Surrogate-model predictions

ML-predicted r2SCAN+rVV10 predicts that P-3m1 TiSe2(0001) on F-43m GaSb(100) (remark: this method failed a lab check: work of separation) has a work of separation of 0.42 J/m2.

ML-predicted r2SCAN+rVV10 predicts that diamond-type C(110) covered by Hf(0001) (remark: this method failed its lab check) has a work of separation of 5.8 J/m2.

ML-predicted r2SCAN+rVV10 gives a film of hexagonal ZrNi3(0001) on cubic InSb(110) (remark: this method failed a lab check: work of separation) a work of separation of 2.17 J/m2.

ML-predicted r2SCAN+rVV10 gives a film of δ-Ni2Si(001) on tetragonal ZrSiSe(001) a work of separation of 1.15 J/m2.

ML-predicted r2SCAN+rVV10 gives a film of rhombohedral NaScO2(10-14) on cubic KCl(100) a work of separation of 0.36 J/m2.

ML-predicted r2SCAN+rVV10 predicts that a film of α-Al(110) on orthorhombic LaScO3(001) (remark: this method failed a lab check: work of separation) has a work of separation of 1.76 J/m2.

ML-predicted r2SCAN+rVV10 gives a film of cubic BN(110) on orthorhombic PdF4(110) a work of separation of 1.05 J/m2.

ML-predicted r2SCAN+rVV10 gives Fm-3m CoSi2(110) on I4/mmm NbPd3(101) a work of separation of 3.84 J/m2.

ML-predicted r2SCAN+rVV10 predicts that Pm-3m TaIr3(110) on P63mc MoN(10-10) has a work of separation of 4.75 J/m2.

ML-predicted r2SCAN+rVV10 predicts that a film of tetragonal BaMoO4(112) on monoclinic LaNbO4(010) has a work of separation of 0.98 J/m2.

ML-predicted r2SCAN+rVV10 gives R-3 ZnGeO3(0001) on R3m MoS2(0001) a work of separation of 0.52 J/m2.

ML-predicted r2SCAN+rVV10 gives a film of orthorhombic PtSi(011) on anti-ThCr2Si2-type Gd2BiO2(101) a work of separation of 1.53 J/m2.